According to ML-r2SCAN meta-GGA, Cd2SnCN4 (Pmn21) has a vibrational free energy (100 K) of 79 meV/atom.